These calculated values have been blurred a little, so none is exact

{"formula": "m-HfO2", "case": "interstitial F", "xc": "approximate HSE06", "remark": "the host may rearrange around F_i(0); F_i can rearrange into a lower defect", "0/-1 level relative to the VBM [eV]": 1.45}
{"formula": "SiC", "sg": "F-43m", "case": "interstitial B atoms in charge state +3, 3C", "xc": "approximate r2SCAN", "energy barrier for diffusion (excluding formation) (in all three dimensions) [eV]": 3.11}